Task: estimate the ML-HSE06 result for amorphous Al$_{2}$O$_{3}$-Y$_{2}$O$_{3}$-SiO$_{2}$ (33.1 mol% Al$_{2}$O$_{3}$ and 24.4 mol% Y$_{2}$O$_{3}$, balance SiO$_{2}$) (remark: a learned potential made the glass).
Answer: estimated E$_{gap}$ (incl. tail states) 5.54 eV

Task: estimate the ML-HSE06 result for amorphous Si22S72Se6 (remark: a learned potential made the glass).
Answer: estimated bandgap energy with band tails omitted 3.42 eV

Q: What does ML-r2SCAN give for amorphous Si$_{0.69}$Ta$_{0.28}$Sc$_{0.03}$O$_{1.22}$N$_{0.6}$ (remark: a learned potential made the glass)?
A: The estimated E$_{gap}$ (incl. tail states) is 2.47 eV.

Task: estimate the ML-HSE06 result for amorphous Si44Ta38Sc18 oxide (remark: a learned potential made the glass).
Answer: estimated E$_{gap}$ (incl. tail states) 5.09 eV

Q: What does ML-HSE06 give for amorphous Si55Ta45 oxynitride with 40% N (remark: a learned potential made the glass)?
A: The estimated E$_{gap}$ (incl. tail states) is 3.20 eV.

Q: What does ML-r2SCAN+D3 give for amorphous Se$_{67}$Sb$_{23}$Si$_{10}$ (remark: a learned potential made the glass)?
A: The estimated bandgap energy with band tails omitted is 1.54 eV.

Q: What does ML-HSE06 give for amorphous Si70Sc30 oxynitride with 33% N (remark: a learned potential made the glass)?
A: The estimated E$_{gap}$ (incl. tail states) is 4.26 eV.

Task: estimate the ML-HSE06 result for amorphous Te$_{55}$As$_{20}$Si$_{16}$Se$_{9}$ (remark: a learned potential made the glass).
Answer: estimated bandgap energy with band tails omitted 1.61 eV

Q: What does ML-HSE06 give for amorphous Se$_{54}$Ge$_{40}$As$_{6}$ (remark: a learned potential made the glass)?
A: The estimated bandgap energy with band tails omitted is 1.96 eV.

Task: estimate the ML-r2SCAN result for amorphous MgO-doped SiO$_{2}$ (10 mol% MgO) (remark: a learned potential made the glass).
Answer: estimated E$_{gap}$ (incl. tail states) 4.81 eV

Task: estimate the ML-HSE06 result for amorphous Si$_{85}$Ge$_{15}$ (remark: a learned potential made the glass).
Answer: estimated bandgap energy with band tails omitted 2.02 eV

Task: estimate the ML-HSE06 result for amorphous Sr$_{0.63}$Si$_{0.37}$O$_{0.69}$N$_{0.46}$ (remark: a learned potential made the glass).
Answer: estimated E$_{gap}$ (incl. tail states) 2.98 eV

Q: What does ML-HSE06 give for amorphous Se$_{49}$Si$_{23}$S$_{21}$Ge$_{7}$ (remark: a learned potential made the glass)?
A: The estimated bandgap energy with band tails omitted is 2.90 eV.

Q: What does ML-r2SCAN+D3 give for amorphous Se$_{47}$Ge$_{30}$As$_{23}$ (remark: a learned potential made the glass)?
A: The estimated bandgap energy with band tails omitted is 1.47 eV.

Task: estimate the ML-r2SCAN result for amorphous Ge59Y41 oxynitride with 30% N (remark: a learned potential made the glass).
Answer: estimated E$_{gap}$ (incl. tail states) 3.06 eV

Q: What does ML-HSE06 give for amorphous Si$_{0.49}$Ta$_{0.41}$Y$_{0.1}$O$_{1.08}$N$_{0.72}$ (remark: a learned potential made the glass)?
A: The estimated E$_{gap}$ (incl. tail states) is 3.38 eV.